Estimated by a model fitted to DFT

1. I4/mcm Ta2Si(211) on Fm-3m TaC(100): ML-r²SCAN+rVV10 work of separation 2.94 J/m2
2. YSi(010) (CrB type) with a Rh(111) overlayer: ML-r²SCAN+rVV10 (remark: this method has passed no lab check, and failed one on pairs that react) work of separation 3.48 J/m2
3. P63/mmc V2AlC(0001) on R-3m Sr2NI(10-14): ML-r²SCAN+rVV10 (remark: this method failed a lab check: work of separation) work of separation 1.06 J/m2
4. L10 MnPt(101)/rock-salt NiO(100) junction: ML-r²SCAN+rVV10 (remark: this method failed a lab check: work of separation) work of separation 1.62 J/m2